compound, method, remark, work of separation [J/m²]
Ag(111) on YOF(0001) (rhombohedral oxyfluoride structure), ML-r2SCAN+rVV10, this method failed a lab check, 0.44
Ta-terminated Ta2AlC(0001)–TiAl(101) interface, ML-r2SCAN+rVV10, this method failed a lab check, 4.52
Li2SiO3(100)–Na(110) interface, ML-r2SCAN+rVV10, this method failed a lab check, 0.26
TaN-terminated Ta2N(−12−11)–Pt(111) interface, ML-r2SCAN+rVV10, this method failed a lab check, 5.07
PbF2(110)–Hf(0001) interface, ML-r2SCAN+rVV10, this method failed a lab check, 2.60
YB-terminated YB2(11−21)–Mo(110) interface, ML-r2SCAN+rVV10, this method failed a lab check, 3.84
Ta-terminated Ta2N(10−11)–Sc(0001) interface, ML-r2SCAN+rVV10, this method failed a lab check, 3.93
Ta2Si(112)–Al3Sc(111) interface, ML-r2SCAN+rVV10, this method failed a lab check, 3.16
Cr(110) on CeO2(111) (fluorite structure), ML-r2SCAN+rVV10, this method failed a lab check, 2.57
quartz-type SiO2(0001)–Hf(0001) interface, ML-r2SCAN+rVV10, this method failed a lab check, 0.38
ZnAl2O4(001)–Ta(110) interface, ML-r2SCAN+rVV10, this method failed a lab check, 1.49
N-terminated Ta2N(0001)–Pt3Sn(111) interface, ML-r2SCAN+rVV10, this method failed a lab check, 1.71
HfSi2(101)–Mo(110) interface, ML-r2SCAN+rVV10, this method failed a lab check, 4.12
Li2CO3(001)–CuPd(110) interface, ML-r2SCAN+rVV10, this method failed a lab check, 0.50
SnO2(101)–Ca(111) interface, ML-r2SCAN+rVV10, this method failed a lab check, 3.67
Ta-terminated Ta2B(001)–La(001) interface, ML-r2SCAN+rVV10, this method failed a lab check, 2.67
B-terminated ReB2(0001)–Ir(001) interface, ML-r2SCAN+rVV10, this method failed a lab check, 4.39
YB2(10−11)–W(110) interface, ML-r2SCAN+rVV10, this method failed a lab check, 3.67
IrO2(100)–Ru(0001) interface, ML-r2SCAN+rVV10, this method failed a lab check, 3.44
Pd(111) on IrSi(010) (MnP structure), ML-r2SCAN+rVV10, this method failed a lab check, 4.09
diamond-type C(001)–Ir(111) interface, ML-r2SCAN+rVV10, this method failed a lab check, 4.05
HfC(001)–Be(0001) interface, ML-r2SCAN+rVV10, this method failed a lab check, 2.24
CaO(110)–Sn(100) interface, ML-r2SCAN+rVV10, this method failed a lab check, 1.16
TiB(101)–Zn(0001) interface, ML-r2SCAN+rVV10, this method failed a lab check, 2.57
MoSi-terminated Mo3Si(001)–Ir(111) interface, ML-r2SCAN+rVV10, this method failed a lab check, 4.79
PdCoO2(01−12)–Ga(010) interface, ML-r2SCAN+rVV10, this method failed a lab check, 2.01
zinc blende-type SiC(110)–Ni(111) interface, ML-r2SCAN+rVV10, this method failed a lab check, 3.73
Cd(0001) on Sc2Si2O7(111) (thortveitite structure), ML-r2SCAN+rVV10, this method failed a lab check, 0.45
TiAl(101) on LiYF4(101) (scheelite structure), ML-r2SCAN+rVV10, this method failed a lab check, 0.66
MgGa2O4(001)–V(110) interface, ML-r2SCAN+rVV10, this method failed a lab check, 1.99
SrO(110)–Ta(110) interface, ML-r2SCAN+rVV10, this method failed a lab check, 1.95
NiSi(111)–V(110) interface, ML-r2SCAN+rVV10, this method failed a lab check, 4.54